Predictions of a model fitted to DFT for possibly hypothetical materials:

tetragonal BCu₂ScSe₄ (space group I4̄), antisite Se on the Sc sublattice
functional: ML-r2SCAN with HSE06 band edges
remark: further charges may be stable
(0/-1) level relative to the valence band maximum: 0.91 eV